Machine-learning estimates, not calculations

PaN(100) on Rb2PtC2(10-10) by estimated r2SCAN+rVV10 (remark: this method failed a lab check: work of separation) -> ideal work of separation 0.45 J/m²
AgMg(110) on Al2O3(100) (β-gallia structure) by estimated r2SCAN+rVV10 (remark: this method failed a lab check: a work of adhesion's change between two substrates) -> ideal work of separation 0.54 J/m²
LiGa(100) on Bi12GeO20(100) by estimated r2SCAN+rVV10 (remark: this method failed a lab check: work of separation) -> ideal work of separation 1.56 J/m²
CdTe(110) on Sb2S3(100) by estimated r2SCAN+rVV10 -> ideal work of separation 0.2 J/m²
YSi(001) on Zr(10-10) by estimated r2SCAN+rVV10 -> ideal work of separation 2.88 J/m²
MnIr(101) on TiGe2(111) by estimated r2SCAN+rVV10 -> ideal work of separation 2.98 J/m²
YSe(100) on CsS(101) by estimated r2SCAN+rVV10 (remark: this method failed a lab check: work of separation) -> ideal work of separation 0.7 J/m²
HoMg(110) on YP(100) by estimated r2SCAN+rVV10 -> ideal work of separation 1.49 J/m²
Ti2O(10-10) on TaP(101) by estimated r2SCAN+rVV10 -> ideal work of separation 4.38 J/m²
LaPt2(110) on Ir2Si(001) by estimated r2SCAN+rVV10 -> ideal work of separation 3.53 J/m²
tetragonal YSi2(103) on SrMg2Sb2(0001) by estimated r2SCAN+rVV10 (remark: this method failed a lab check: work of separation) -> ideal work of separation 0.72 J/m²
Fm-3m YP(100) on I4/mmm Ba2ZnN2(001) by estimated r2SCAN+rVV10 (remark: this method failed a lab check: work of separation) -> ideal work of separation 1.65 J/m²